Zr7MoB16 (P6/mmm, hexagonal) by ML-r²SCAN → formation energy from the elements -0.95 eV/atom
BaSnO3/LaScxY1−xO3 (x = 0.25) heterostructure, strained to BaSnO3 (001) by an ML model of a dielectric-dependent hybrid + spin-orbit coupling (remark: this method failed a lab check) → conduction-band edge of the second layer above that of the first layer 3.95 eV
InPd4 (I4/m), neutral In vacancy, In-rich by ML-r²SCAN → E_f 3.36 eV
amorphous Zn0.46Sr0.44P0.1O0.47N0.45 by ML-r²SCAN+rVV10 (remark: a learned potential made the glass) → material density 4.69 g/cm^3